CaNi(SeO4)2 [P21/c] by ML-r2SCAN shifted to the HSE06 gap → long-wavelength index of refraction 1.79
monoclinic Ga2VKSiTe10P [#12] by ML-r2SCAN+rVV10 shifted to the HSE06 gap → long-wavelength index of refraction 3.08
Sr2CaSnSe4 [P2/m] by ML-r2SCAN+rVV10 shifted to the HSE06 gap → long-wavelength index of refraction 2.55
Na2Sr3ZnPb2F14 [Pc] by ML-r2SCAN shifted to the HSE06 gap → long-wavelength index of refraction 1.583